Task: estimate the ML-r2SCAN with HSE06 band edges result for Ge<sub>As</sub> in HgGa<sub>4</sub>As<sub>4</sub>S (R3m, No. 160) (remark: further charges may be stable).
Answer: transition level ε(0/−1) measured from the VBM 0.02 eV

Task: estimate the ML-r2SCAN with HSE06 band edges result for As<sub>O</sub> in MgSO<sub>4</sub> (Cmcm, No. 63) (remark: further charges may be stable).
Answer: transition level ε(0/−1) measured from the VBM 4.54 eV

Q: What does ML-DD-RSH-CAM give for Mg on Si's site in TiFeRuSi (F-43m) (remark: further charges may be stable)?
A: The transition level ε(0/−1) measured from the VBM is 0.00 eV.

Task: estimate the ML-HSE result for Ta<sub>Zn</sub> in ZnTaO<sub>3</sub>F (P-1, No. 2) (remark: further charges may be stable).
Answer: transition level ε(0/−1) measured from the VBM 5.00 eV